Surrogate-model predictions

ML-r2SCAN+rVV10 run on TiRu(100)/chromium(III) chloride (0001) (remark: this method failed a lab check: work of separation) finished: ideal work of separation (W_sep) = 1.13 J/m²
ML-r2SCAN+rVV10 run on Fm-3m Al(100) on Fm-3m LiBr(100) (remark: this method failed a lab check: work of separation) finished: ideal work of separation (W_sep) = 0.29 J/m²
ML-r2SCAN+rVV10 run on manganese aluminum (001)/cobalt aluminide (110) finished: ideal work of separation (W_sep) = 4.29 J/m²
ML-r2SCAN+rVV10 run on molybdenum monoboride (001)/PtSn(10-10) finished: ideal work of separation (W_sep) = 1.95 J/m²